# Learned estimates of DFT results (not calculations)

| Compound | Space group | Case | Theory | Remark | Result |
|---|---|---|---|---|---|
| Ni₂Si₃O₈ | Pmn2₁, #31 | - | ML-r2SCAN+U+rVV10 | - | estimated band gap 3.51 eV |
| Pt₃PdLa₂Si₄ | P4̄m2, #115 | - | ML-DFT-r2SCAN | - | shear modulus 59 GPa |
| GdSiBO₅ | P3₁, #144 | - | ML-DFT-r2SCAN | - | bulk modulus 158 GPa |
| Pd4Au7 | P-1 | (100) surface | ML-DFT-r2SCAN | - | work function 5.19 eV |
| C14H12ClNO2 | P-1 | - | ML-DFT-HSE06 | - | estimated band gap 3.64 eV |
| a-SiMgYON (35.5 at.% Si, 5.3 at.% Mg, 3.5 at.% Y, 3.9 at.% O and 51.8 at.% N) | - | - | ML-DFT-r2SCAN | a learned potential made the glass | static dielectric constant 10.1 |
| 1L-MoS₂/NiSi₂(110) | - | - | ML-r2SCAN+rVV10 | - | unrelaxed work of separation 0.37 J/m² |
| ordered In₀.₅Ga₀.₅As(112) surface | P4̄m2, #115 | - | ML-RPBE | - | adsorption energy of H by RPBE 0.63 eV |